Approximate values: calculated results with some random noise added.

The approximate r2SCAN meta-GGA functional places the solute segregation energy ΔE_seg referenced to a bulk-like site in Ge for Zn in place of Ge at the interface of GaAs on Ge(001) (0.78×10¹⁴ per cm²) at -0.8 eV.
System: O (interstitial) at the boundary between the GaP layer and the underlying Si(001) (2D concentration of 0.84×10¹⁴ atoms per cm²); functional: approximate r2SCAN meta-GGA; impurity segregation energy (interface minus bulk GaP): about -1.61 eV.
If approximate r2SCAN meta-GGA is used for Tl substituting for Ge at the interface between GaAs and the Ge(001) substrate (2D concentration of 0.78×10¹⁴ atoms per cm²), the resulting solute segregation energy ΔE_seg referenced to a bulk-like site in Ge is -0.63 eV.
In approximate r2SCAN meta-GGA, the impurity segregation energy (interface minus bulk AlN) associated with substitutional S on the N site at the AlN/GaN(0001) interface (2D concentration of 2.85×10¹⁴ atoms per cm²) is -0.64 eV.
Going by approximate r2SCAN meta-GGA, the solute segregation energy ΔE_seg referenced to a bulk-like site in Ge for Mg incorporated on Ge or Si sites at the boundary between the Ge layer and the underlying Si(001) (2D concentration of 1.69×10¹⁴ atoms per cm²) should be about 0.05 eV.
The predicted solute segregation energy ΔE_seg referenced to a bulk-like site in Si for the Si0.75Ge0.25/Si(001) heterostructure with an interfacial Ge or Si atom replaced by Tl (2D concentration of 1.69×10¹⁴ atoms per cm²) (remark: the alloy is an ordered stand-in), using approximate r2SCAN meta-GGA, is -0.12 eV.
Entry for the Si0.5Ge0.5/Si(111) heterostructure with an interfacial Ge or Si atom replaced by P (2D concentration of 1.95×10¹⁴ atoms per cm²) (remark: the alloy is an ordered stand-in): approximate HSE06 hybrid DFT solute segregation energy ΔE_seg referenced to a bulk-like site in Si = -0.05 eV.
For Bi in place of Ge or Si at the interface of Si0.5Ge0.5 on Ge(001) (1.55×10¹⁴ per cm²) (remark: the alloy is an ordered stand-in), the solute segregation energy ΔE_seg referenced to a bulk-like site in Ge expected from approximate HSE06 hybrid DFT is about -0.11 eV.
Here the impurity segregation energy (interface minus bulk GaAs) for Bi in place of As at the interface of Al0.5Ga0.5As on GaAs(001) (0.78×10¹⁴ per cm²) is given by approximate r2SCAN meta-GGA as about 0.05 eV.
The approximate r2SCAN meta-GGA functional places the solute segregation energy ΔE_seg referenced to a bulk-like site in Si for Cl (interstitial) at the boundary between the GaP layer and the underlying Si(001) (2D concentration of 1.69×10¹⁴ atoms per cm²) at -0.01 eV.
We report the approximate HSE06 hybrid DFT impurity segregation energy (interface minus bulk GaAs) for Cu (interstitial) at the boundary between the GaAs layer and the underlying Ge(110) (2D concentration of 1.46×10¹⁴ atoms per cm²) (remark: another sort of site lies lower) as -0.29 eV.
